Estimates from a network trained on simulations for possibly hypothetical materials (not calculations)

According to ML-r2SCAN with HSE06's shift, amorphous Te-Pb (47 at.% Pb, balance Te) (remark: a learned potential made the glass; this method failed a lab check) has a predicted Tauc band gap of 0.93 eV.